Machine-learning estimates, not calculations

With ML-hybrid DFT (HSE06), we obtain for an As–C defect pair (As(S)–C(Mo)) in 2H-moly disulfide a binding energy of the complex for Fermi level at the valence band maximum (positive = bound) of 1.15 eV. Calculations on C on O's site next to W on Hf's site in monoclinic HfO2 (P21/c) with estimated hybrid DFT (HSE06) yield a binding energy of the complex for Fermi level at the conduction band minimum (positive = bound) of -0.35 eV. With ML-predicted hybrid DFT (HSE06), we obtain for a Ge–Pd defect pair (Ge(Si)–Pd(C)) in 4H-carborundum a binding energy of the complex for Fermi level at the conduction band minimum (positive = bound) of 0.08 eV. Calculations on Cd on Al's site next to Cl on O's site in theta-Al2O3 (C2/m) with surrogate hybrid DFT (HSE06) yield a binding energy of the complex for neutral pair from neutral constituents (positive = bound) of 6.53 eV. With estimated hybrid DFT (HSE06), we obtain for a vacancy–Ga defect pair (V(N)–Ga(i)) in hexagonal gallium mononitride a binding energy of the complex for V(N)^{1-} + Ga(i)^{1+} + e⁻ -> (V(N)-Ga(i))^{1-} (positive = bound) of 3.41 eV. With surrogate hybrid DFT (HSE06), we obtain for As on O's site next to Cd on Be's site in wurtzite BeO (P63mc) a binding energy of the complex for neutral pair from neutral constituents (positive = bound) of 0.6 eV. With estimated hybrid DFT (HSE06), we obtain for a Mg–Mn defect pair (Mg(Si)–Mn(i)) in zinc-blende SiGe (F-43m) (an ordered alloy) a binding energy of the complex for Fermi level at the valence band maximum (positive = bound) of 1.36 eV. With ML-estimated hybrid DFT (HSE06), we obtain for a Ga–Si defect pair (Ga(Zr)–Si(O)) in m-zirconium(IV) oxide a binding energy of the complex for Ga(Zr)^{1-} + Si(O)^{2-} -> (Ga(Zr)-Si(O))^{3-} (positive = bound) of 0.86 eV. With estimated hybrid DFT (HSE06), we obtain for a Cu–Mn defect pair (Cu(O)–Mn(Cu)) in cuprite (red copper oxide) a binding energy of the complex for neutral pair from neutral constituents (positive = bound) of 1.66 eV. With estimated hybrid DFT (HSE06), we obtain for a Ga–Y defect pair (Ga(Si)–Y(Si)) in alpha-quartz silicon(IV) oxide (P3221) a binding energy of the complex for Ga(Si)^{1-} + Y(Si)^{0} -> (Ga(Si)-Y(Si))^{1-} (positive = bound) of 0.61 eV. Calculations on a Sb–Si defect pair (Sb(Ga)–Si(Ga)) in indium gallium zinc oxide (P2/m) (an ordered alloy) with surrogate hybrid DFT (HSE06) yield a binding energy of the complex for neutral pair from neutral constituents (positive = bound) of -0.5 eV. Calculations on a Pd–C defect pair (Pd(Si)–C(i)) in c-elemental silicon with surrogate hybrid DFT (HSE06) yield a binding energy of the complex for neutral pair from neutral constituents (positive = bound) of 1.6 eV. Calculations on a N–P defect pair (N(As)–P(Ga)) in cubic gallium monoarsenide with ML-hybrid DFT (HSE06) yield a binding energy of the complex for N(As)^{0} + P(Ga)^{0} -> (N(As)-P(Ga))^{0} (positive = bound) of 0.82 eV. With surrogate hybrid DFT (HSE06), we obtain for P on Ge's site next to interstitial Cr in α-quartz GeO2 (P3121) a binding energy of the complex for P(Ge)^{1+} + Cr(i)^{0} -> (P(Ge)-Cr(i))^{1+} (positive = bound) of 0.77 eV. With surrogate hybrid DFT (HSE06), we obtain for a F–Mo defect pair (F(N)–Mo(B)) in h-boron nitride a binding energy of the complex for F(N)^{1-} + Mo(B)^{1-} -> (F(N)-Mo(B))^{2-} (positive = bound) of 3.58 eV. Calculations on a N–Ti defect pair (N(O)–Ti(La)) in A-lanthanum sesquioxide with ML-hybrid DFT (HSE06) yield a binding energy of the complex for N(O)^{5+} + Ti(La)^{1+} -> (N(O)-Ti(La))^{6+} (positive = bound) of 0.79 eV. Calculations on a S–Si defect pair (S(O)–Si(In)) in c-diindium trioxide with ML-predicted hybrid DFT (HSE06) yield a binding energy of the complex for S(O)^{4+} + Si(In)^{1+} -> (S(O)-Si(In))^{5+} (positive = bound) of 0.49 eV. With estimated hybrid DFT (HSE06), we obtain for a Ca–Re defect pair (Ca(W)–Re(W)) in 2H-tungsten(IV) selenide a binding energy of the complex for Ca(W)^{2-} + Re(W)^{1+} -> (Ca(W)-Re(W))^{1-} (positive = bound) of 0.96 eV. Calculations on Be on Mg's site next to Cd on Mg's site in MgO (Fm-3m) with ML-predicted hybrid DFT (HSE06) yield a binding energy of the complex for Fermi level at the conduction band minimum (positive = bound) of 0.5 eV. Calculations on P on Si's site next to interstitial N in HfSiO4 (I41/amd) with surrogate hybrid DFT (HSE06) yield a binding energy of the complex for P(Si)^{1+} + N(i)^{1+} -> (P(Si)-N(i))^{2+} (positive = bound) of -0.3 eV. With ML-estimated hybrid DFT (HSE06), we obtain for a Cl–Cr defect pair (Cl(O)–Cr(i)) in rutile tin(IV) oxide (P42/mnm) a binding energy of the complex for neutral pair from neutral constituents (positive = bound) of 0.18 eV. With ML-hybrid DFT (HSE06), we obtain for a Ta–Li defect pair (Ta(Ca)–Li(i)) in alpha-calcium difluoride a binding energy of the complex for Ta(Ca)^{2+} + Li(i)^{1+} -> (Ta(Ca)-Li(i))^{3+} (positive = bound) of -0.56 eV. Calculations on As on Ge's site next to interstitial Li in diamond-cubic Ge (Fd-3m) with estimated hybrid DFT (HSE06) yield a binding energy of the complex for neutral pair from neutral constituents (positive = bound) of 0.05 eV. With ML-hybrid DFT (HSE06), we obtain for Sr on Si's site next to Te on N's site in β-Si3N4 (P63/m) a binding energy of the complex for neutral pair from neutral constituents (positive = bound) of 5.6 eV.